Ti<sub>2</sub>BCl<sub>2</sub> (space group R-3m)
functional: ML-r2SCAN+rVV10
magnetic moment: 0.000 Bohr magnetons per atom

Sc<sub>18</sub>Cu<sub>15</sub>Ag<sub>10</sub>Bi<sub>5</sub> (space group Ibam)
functional: ML-r²SCAN
magnetic moment: 0.001 Bohr magnetons per atom